Estimates, from a fitted model

Each compound, then its ML-estimated band-gap energy [eV]
Lu0.13Er0.87SbO4 = 4.24
CrTlCu2S4 = 1.07
In0.05Al1.95Te3 = 1.91
GaCo0.05Fe0.95NiO4 = 2.25
Ag2SrSnS4 = 1.59
Cd0.2Ga0.8Sb0.66Te0.34 = 0.89
Cs5Co2Bi2F15 = 3.51
Cu0.98Ag0.02SnIrS4 = 0.97
Na2Ta4S11 = 1.08
PbO0.2S0.8 (Fm-3m) = 0.62
SnH5CI2.45Br0.55N2 = 1.70
Cd0.33Zn0.67Se = 2.26
monoclinic Dy5As2O10Cl (C2/m) = 3.87
cubic PIrS (P213) = 1.75
ordered Mg1.5Zn0.5SiSeN2 = 3.79
ClF = 3.67
Cs2HgS2(H2O)2 = 2.95
AgGa0.54In0.46Se2 = 1.53
In2FeS2.1Se1.9 = 1.21
MoSe1.94S0.06 = 1.49
Cr0.98Bi0.02AgSe2 = 0.50
EuSn0.8HgGe0.2S4 (Ama2) = 2.15
Sr0.75Ca0.25Bi2O4 = 2.94
Sc2HgTe4 = 0.45